Estimates, from a fitted model

Columns: ML-estimated formation enthalpy [eV/atom]; ML-estimated bulk modulus [gigapascals]; ML-estimated mean atomic volume [Å³ per atom]; ML-estimated Debye temperature [K]
NbAl1.5Cu0.5 is -0.46 158 15.31 530
CePr2 is -0.06 26.5 34.6 140
cesium dibromoiodate(I) is -1.2 8.8 39.3 103
Cu4Sb is 0.00 105 14.00 267
ZnAs3 is -0.15 53 22.1 272
P2N is -0.04 45.8 14.97 425
Na16ScIn3O14 is -1.8 62 14.36 426
Pm2Se3 is -2.1 76 25.4 249
Gd2Ni5Au3 is -0.40 133 15.93 250
silver hydrogen fluoride is -1.4 34.9 12.54 167
LiDy is 0.02 28.5 26.6 192
Ti(BrO3)4 [P-1] is -0.43 26.8 14.76 269
DyCd5 is -0.26 61 22.8 222
Bi2SO4 is -1.4 43.1 16.07 226
La6Y4Mo2O21 is -3.5 124 14.56 414
Co3N0.38C0.7 is 0.07 234 9.53 432